{"formula": "(0 1 0)-oriented AlP₃O₉ surface", "sg": "#9", "case": "from the bulk band edges", "xc": "ML-r²SCAN+U", "ionization potential (IP) [eV]": 10.17}
{"formula": "ZrRu₂/H-terminated diamond(111) Schottky contact", "xc": "ML-r²SCAN with HSE06 band edges", "remark": "this method failed a lab check", "Schottky barrier to the conduction band [eV]": 3.73}
{"formula": "Mg4Ti15GePt18Rh", "sg": "Immm", "xc": "ML-r2SCAN", "plasma frequency ωp [eV]": 2.73}
{"formula": "amorphous Al41La39Ti20 oxide", "xc": "ML-r2SCAN", "remark": "a learned potential made the glass", "static dielectric constant ε0": 17.7}
{"formula": "(3 1 1)-oriented Cu₃SiO₅ surface", "sg": "#5", "xc": "ML-r2SCAN", "surface energy γ [J m-2]": 0.97}
{"formula": "ReSi/diamond(111) Schottky contact", "xc": "ML-r²SCAN with HSE06 band edges", "remark": "this method failed a lab check", "Schottky barrier to the conduction band [eV]": 4.55}
{"formula": "ErSi on Ga2AsSb(001)", "xc": "ML-r²SCAN with HSE06 band edges", "remark": "this method failed a lab check; 4f levels left out", "Schottky barrier to the conduction band [eV]": -0.07}
{"formula": "Ge11H12Cl3N2O2PCr", "sg": "P-1", "xc": "ML-r²SCAN+rVV10", "estimated bandgap [eV]": 1.17}
{"formula": "amorphous P2O5 on monolayer MoSe2", "xc": "ML-r²SCAN with hybrid band edges", "remark": "a learned potential made the glass; this method failed a lab check", "electron barrier height [eV]": 2.09}
{"formula": "La₂CuInS₅", "sg": "#2", "xc": "ML-HSE06", "electronic contribution to the dielectric constant": 7.23}
{"formula": "amorphous Hf89Nb11 oxynitride with 27% N", "xc": "ML-r²SCAN with HSE06's shift", "remark": "a learned potential made the glass; this method failed a lab check", "estimated Tauc gap [eV]": 3.40}
{"formula": "(3 1 1̄)-oriented Zn₃TiSe₃ surface", "sg": "#5", "case": "from the bulk band edges", "xc": "ML-r2SCAN", "ionization potential (IP) [eV]": 4.60}
{"formula": "BP(110) (F4̄3m) grown on As₂Se₃(010) (P2₁/c), fit 2", "xc": "ML-r²SCAN+rVV10", "remark": "this method failed a lab check", "work of separation [J m-2]": 0.53}
{"formula": "MgTe", "sg": "P213", "case": "(210) surface", "xc": "ML-r2SCAN", "surface energy γ [J m-2]": 0.42}
{"formula": "PrMg(110) (Pm3̄m) contact to ZnSe(110) (F4̄3m)", "xc": "ML-r²SCAN+rVV10 with HSE06 band edges", "remark": "this method failed a lab check; 4f levels left out", "Schottky barrier to the conduction band [eV]": 0.43}
{"formula": "SnBF₅", "sg": "#9", "xc": "ML-r2SCAN", "bulk modulus B0 [GPa]": 14.9}
{"formula": "Ba₄Sb₂O", "sg": "#139", "case": "S_Sb", "xc": "ML-r²SCAN+rVV10 with HSE06 band edges", "remark": "further charges may be stable", "donor level (+/0) above Ev [eV]": 1.19}
{"formula": "Mg₃₀.₉Ge₁₅.₉O₃₄N₁₉.₁ glass", "xc": "ML-HSE06", "remark": "a learned potential made the glass", "estimated E_gap (incl. tail states) [eV]": 3.42}
{"formula": "BaTi₈Ni₄BiP₄", "sg": "#156", "xc": "ML-r2SCAN", "bulk modulus B0 [GPa]": 118}
{"formula": "glassy iron-titanium-zirconium (53 at.% Fe, 35 at.% Ti and 12 at.% Zr)", "xc": "ML-r2SCAN", "remark": "a learned potential made the glass; the modulus is about 15% above a fully relaxed glass's", "Young's modulus [GPa]": 103}
{"formula": "Na₄Cu₆Ag₅P₅O₂₀", "sg": "#2", "xc": "ML-r2SCAN", "ΔHf [eV/atom]": -1.56}
{"formula": "P63/mmc Sc2O2S(0001) on P4/nmm BiOCl(001)", "xc": "ML-r²SCAN+rVV10 with HSE06 band edges", "valence band offset of Sc₂O₂S with respect to BiOCl [eV]": 2.57}
{"formula": "Sc₃GaS₆", "sg": "#36", "xc": "ML-r²SCAN+rVV10", "mean κ_lat at 300 K with no phonon–isotope scattering (r2SCAN phonon BTE) [W/m-K]": 3.07}
{"formula": "Cs₄In₃Nb₄O₁₇", "sg": "#12", "xc": "ML-r2SCAN", "estimated bandgap [eV]": 0.05}